Estimated by a model fitted to DFT

P63/mmc Hf(0001) on Pm-3n Nb3Sn(111) | estimated r2SCAN+rVV10 | W$_{sep}$ 3.64 J m⁻²
ThSe(100) (Fm$\bar{3}$m) on top of HfB$_{2}$(10$\bar{1}$1) (P6/mmm) | estimated r2SCAN+rVV10 | W$_{sep}$ 2.17 J m⁻²
I4/mmm VNi3(101) on Fm-3m TaN(100) | estimated r2SCAN+rVV10 | W$_{sep}$ 4.15 J m⁻²
P63/mmc Ti2GaN(0001) on Fm-3m YH2(111) | estimated r2SCAN+rVV10 | W$_{sep}$ 2.38 J m⁻²
LiGa(111) (Fd$\bar{3}$m) on top of Ta$_{2}$C(01$\bar{1}$1) (P$\bar{3}$m1) | estimated r2SCAN+rVV10 | W$_{sep}$ 2 J m⁻²
Pt$_{3}$Te$_{4}$(0001) (R$\bar{3}$m) on top of PtS(101) (P4$_{2}$/mmc) | estimated r2SCAN+rVV10 (remark: this method failed a lab check: work of separation) | W$_{sep}$ 0.73 J m⁻²
NiAl(110) (Pm$\bar{3}$m) on top of AlInAs$_{2}$(112) (P$\bar{4}$m2) [zincblende (110)] | estimated r2SCAN+rVV10 (remark: this method failed a lab check: work of separation) | W$_{sep}$ 1.55 J m⁻²
Rh(110) (Fm$\bar{3}$m) on top of GaO$_{2}$H(100) (Pnma) | estimated r2SCAN+rVV10 (remark: this method failed a lab check: work of separation) | W$_{sep}$ 0.85 J m⁻²
Pd$_{16}$S$_{7}$(110) (I$\bar{4}$3m) on top of Hf$_{2}$Te(001) (C2/m) | estimated r2SCAN+rVV10 | W$_{sep}$ 2.27 J m⁻²
cubic CdTe(110)/monoclinic PrCuS2(001) | estimated r2SCAN+rVV10 | W$_{sep}$ 0.45 J m⁻²
YMg(111) (Pm$\bar{3}$m) on top of SiC$_{2}$N$_{4}$(111) (Pn$\bar{3}$m) | estimated r2SCAN+rVV10 (remark: this method failed a lab check: work of separation) | W$_{sep}$ 1.84 J m⁻²
MgI$_{2}$(0001) (P$\bar{3}$m1) on top of BaGeO$_{3}$(001) (P2$_{1}$2$_{1}$2$_{1}$) | estimated r2SCAN+rVV10 | W$_{sep}$ 0.24 J m⁻²